Estimates for ideal, clean interfaces

{"formula": "Fe3Si(100)/monoclinic Al2O3(100) stack", "xc": "surrogate r2SCAN+rVV10", "remark": "this method failed a lab check: work of separation", "interfacial work of separation [J m⁻²]": 1.73}
{"formula": "cubic LaAlO3(110)/GaSb(110) stack", "xc": "surrogate r2SCAN+rVV10", "interfacial work of separation [J m⁻²]": 0.55}
{"formula": "Li(100)/PdCoO2(0001) stack", "xc": "surrogate r2SCAN+rVV10", "interfacial work of separation [J m⁻²]": 4.93}
{"formula": "IrSi(010)/TaB2(0001) stack", "xc": "surrogate r2SCAN+rVV10", "interfacial work of separation [J m⁻²]": 4.94}
{"formula": "MgB4(100)/PbSe(111) stack", "xc": "surrogate r2SCAN+rVV10", "interfacial work of separation [J m⁻²]": 0.83}
{"formula": "V3B4(110)/Ti2C(100) stack", "xc": "surrogate r2SCAN+rVV10", "interfacial work of separation [J m⁻²]": 4.2}
{"formula": "Mo2N(001)/TiTc(110) stack", "xc": "surrogate r2SCAN+rVV10", "interfacial work of separation [J m⁻²]": 4.28}
{"formula": "Pt(111)/Ta2C(0001) stack", "xc": "surrogate r2SCAN+rVV10", "interfacial work of separation [J m⁻²]": 6.17}
{"formula": "Fm-3m LaSb(100) on Pnma GeS(100)", "xc": "surrogate r2SCAN+rVV10", "remark": "this method failed a lab check: work of separation", "interfacial work of separation [J m⁻²]": 0.66}
{"formula": "RuO2(101) covered by Mo(110)", "xc": "surrogate r2SCAN+rVV10", "remark": "this method has passed no lab check, and failed one on pairs that react", "interfacial work of separation [J m⁻²]": 4.5}
{"formula": "Sn(101)/Bi2O2Te(101) stack", "xc": "surrogate r2SCAN+rVV10", "remark": "this method failed a lab check: work of separation", "interfacial work of separation [J m⁻²]": 0.59}
{"formula": "Pm-3m ZrRu(110) on I4/mmm HfH2(101)", "xc": "surrogate r2SCAN+rVV10", "interfacial work of separation [J m⁻²]": 2.94}
{"formula": "Ta3AlC2(0001)/BaBiO3(001) stack", "xc": "surrogate r2SCAN+rVV10", "remark": "this method failed a lab check: work of separation", "interfacial work of separation [J m⁻²]": 2.37}
{"formula": "P-3m1 Ta2C(01-11) on Fm-3m Rh(111)", "xc": "surrogate r2SCAN+rVV10", "interfacial work of separation [J m⁻²]": 4.99}
{"formula": "P42/mnm IrO2(110) on P4/mmm MnAl(001)", "xc": "surrogate r2SCAN+rVV10", "interfacial work of separation [J m⁻²]": 4.34}
{"formula": "RuAl(100)/CoSi(100) stack", "xc": "surrogate r2SCAN+rVV10", "interfacial work of separation [J m⁻²]": 5.05}
{"formula": "Fe3Si(111)/SrZnF4(112) stack", "xc": "surrogate r2SCAN+rVV10", "remark": "this method failed a lab check: work of separation", "interfacial work of separation [J m⁻²]": 1.67}
{"formula": "Al(100)/TiIr3(100) stack", "xc": "surrogate r2SCAN+rVV10", "interfacial work of separation [J m⁻²]": 6.41}
{"formula": "Nb2C(0001) covered by Pb(111)", "xc": "surrogate r2SCAN+rVV10", "remark": "this method has passed no lab check, and failed one on pairs that react", "interfacial work of separation [J m⁻²]": 2.65}
{"formula": "P-6m2 MoP(0001) on Cmcm LaRh(010)", "xc": "surrogate r2SCAN+rVV10", "interfacial work of separation [J m⁻²]": 2.79}
{"formula": "Ir3Si4(100)/SrWO4(001) stack", "xc": "surrogate r2SCAN+rVV10", "remark": "this method failed a lab check: work of separation", "interfacial work of separation [J m⁻²]": 1.1}
{"formula": "K2PtCl6(111)/RbBr(100) stack", "xc": "surrogate r2SCAN+rVV10", "interfacial work of separation [J m⁻²]": 0.23}
{"formula": "Hf(0001)/FeSn(0001) stack", "xc": "surrogate r2SCAN+rVV10", "interfacial work of separation [J m⁻²]": 4.12}
{"formula": "IrO2(110)/PaAs2(001) stack", "xc": "surrogate r2SCAN+rVV10", "interfacial work of separation [J m⁻²]": 2.93}